Surrogate-model predictions

{"formula": "wurtzite GaN", "case": "nearest-neighbor Be_Ga–Nb_Ga pair", "xc": "estimated HSE06 hybrid DFT", "Eb for Be_Ga′ + Nb_Ga•• -> (Be_Ga–Nb_Ga)• (energy cost of separating the pair) [eV]": 1.11}
{"formula": "alpha-Al2O3", "sg": "R-3c", "case": "nearest-neighbor Be_Al–Fe_i pair", "xc": "estimated HSE06 hybrid DFT", "Eb for neutral defects (energy cost of separating the pair) [eV]": 4.89}
{"formula": "ferroelectric orthorhombic HfO2", "case": "nearest-neighbor N_O–N_O pair", "xc": "ML-HSE06 hybrid DFT", "Eb for N_O• + N_O•• -> (N_O–N_O)••• (energy cost of separating the pair) [eV]": 3.03}
{"formula": "4H-SiC", "sg": "P63mc", "case": "Cr on C's site next to Sb on Si's site", "xc": "estimated HSE06 hybrid DFT", "Eb for neutral defects (energy cost of separating the pair) [eV]": 1.27}